At the ML-r²SCAN level, LaZrRu4 (Pnma, No. 62) shows a free-carrier plasma frequency of 2.65 eV.
According to ML-HSE06 with spin–orbit coupling, the Al0.625Ga0.375As0.8125P0.1875/Al0.8125In0.1875P interface, strained to GaP (110) (remark: this method failed a lab check) has a CBO (second layer relative to the first layer) of -0.11 eV.
According to ML-PBEsol, a (100) slab of MgRuO3 (C2/m, No. 12) has a surface formation energy of 0.75 J/m2.
At the ML-r2SCAN+rVV10, averaged at 300 K level, RbKSn2O3 (P213, No. 198) shows an average effective mass of holes of 0.44 m_0.